Calculated results with some random noise added

* diamond cubic Si [#227], (Hᵢ + Ag(Si)) complex: approximate HSE06 hybrid DFT (remark: at or just beyond a band edge in HSE06) transition level above valence band (-1/-2) 0.89 eV
* wurtzite GaN, (Gaᵢ + C(N)) complex: approximate HSE06 hybrid DFT binding energy (positive if they attract) (Fermi level at mid-gap) 2.24 eV
* α-Al₂O₃, (Zn(Al) + C(O)) complex: approximate HSE06 hybrid DFT (remark: C_O–Zn_Al(-2) is lower with its parts further apart; C_O–Zn_Al(-3) has rearranged away from the named sites) transition level above valence band (-2/-3) 5.22 eV
* monoclinic ZrO2 [P21/c], Al on Zr's site next to a vacancy of O: approximate HSE06 hybrid DFT transition level below conduction band (+2/+1) 4.08 eV
* 4H-SiC [P63mc], As on Si's site next to a vacancy of C: approximate HSE06 hybrid DFT binding energy (positive if they attract) (As_Si(+1) + v_C(+1) → As_Si–v_C(+2)) 0.55 eV
* ferroelectric orthorhombic HfO₂, (Sc(Hf) + Mg(Hf)) complex: approximate HSE06 hybrid DFT transition level above valence band (0/-1) 0.7 eV
* bixbyite Y₂O₃, (V(Y) + N(O)) complex: approximate HSE06 hybrid DFT binding energy (positive if they attract) (N_O(+2) + v_Y(-1) → N_O–v_Y(+1)) 5.02 eV
* low quartz (SiO₂), (C(O) + C(O)) complex: approximate HSE06 hybrid DFT (remark: C_O–C_O(-2) has rearranged away from the named sites) binding energy (positive if they attract) (C_O(-1) + C_O(-1) → C_O–C_O(-2)) 1.34 eV
* C [#227], (Hᵢ + As(C)) complex: approximate HSE06 hybrid DFT transition level above valence band (+1/0) 2.57 eV
* diamond-cubic Ge, (Hᵢ + S(Ge)) complex: approximate HSE06 hybrid DFT binding energy (positive if they attract) (S_Ge(0) + H_i(+1) → S_Ge–H_i(+1)) 1.95 eV
* ordered Hf₀.₅Zr₀.₅O₂ [#7], (Sc(Hf) + La(Zr)) complex, alloy with ordered site occupancy: approximate HSE06 hybrid DFT (remark: the host may rearrange around La_Zr–Sc_Hf(+2); the host may rearrange around La_Zr–Sc_Hf(+1)) transition level below conduction band (+2/+1) 5.34 eV
* argutite (GeO₂), (Hᵢ + Sb(Ge)) complex: approximate HSE06 hybrid DFT binding energy (positive if they attract) (Fermi level at the valence band's top) -0.38 eV
* wurtzite AlN, (O(N) + O(N)) complex: approximate HSE06 hybrid DFT transition level above valence band (+2/0) 3.69 eV